Machine-learning estimates, not calculations

α-Al2O3 (space group R-3c), La_Al-Li_Al pair by ML-predicted HSE → binding energy of the complex for Fermi level at the valence band maximum (positive if bound) 0.52 eV
monoclinic Ga2O3, N_O-Sn_Ga pair by estimated HSE → binding energy of the complex for Fermi level in the middle of the gap (positive if bound) 0.38 eV
monoclinic ZrO2 (space group P21/c), Re on Zr's site next to Ti on Zr's site by ML-estimated HSE → binding energy of the complex for (Re_Zr–Ti_Zr) (q = +1) from Re_Zr (q = +1) + Ti_Zr (q = 0) (positive if bound) 0.11 eV
InP, Be_In-Cu_i pair by ML-HSE → binding energy of the complex for (Be_In–Cu_i) (q = 0) from Be_In (q = -1) + Cu_i (q = +1) (positive if bound) 0.55 eV
HfZrO4 (space group Pc), Cu on Zr's site next to K on Zr's site, an ordered alloy by surrogate HSE (remark: shallow levels aren't counted) → ε(1−/2−) − E_v 1.32 eV
HfO2 (space group Pca21), Na on Hf's site next to Y on Hf's site by estimated HSE (remark: shallow levels aren't counted) → ε(1+/0) − E_v 0.6 eV
Si, Pt_Si-N_i pair by estimated HSE → binding energy of the complex for (Pt_Si–N_i) (q = +1) from Pt_Si (q = 0) + N_i (q = +1) (positive if bound) 1.31 eV
diamond-cubic Ge (space group Fd-3m), interstitial F next to interstitial Ge by estimated HSE → binding energy of the complex for (F_i–Ge_i) (q = -1) from F_i (q = -1) + Ge_i (q = 0) (positive if bound) 0.52 eV
4H-SiC, Al_Si-Mn_i pair by ML-estimated HSE → binding energy of the complex for (Al_Si–Mn_i) (q = 0) from Al_Si (q = -1) + Mn_i (q = +1) (positive if bound) 0.88 eV
BN (space group F-43m), interstitial bromine diffusion, zinc-blende, singly negative by surrogate r²SCAN → migration barrier 2.57 eV
C-type Y2O3, Mo_Y-H_i pair by ML-estimated HSE → binding energy of the complex for (Mo_Y–H_i) (q = +4) from Mo_Y (q = +3) + H_i (q = +1) (positive if bound) -0.53 eV
zircon-type HfSiO4, Br_O-Ge_Hf pair by ML-predicted HSE → binding energy of the complex for (Br_O–Ge_Hf) (q = -2) from Br_O (q = 0) + Ge_Hf (q = -2) (positive if bound) 1.22 eV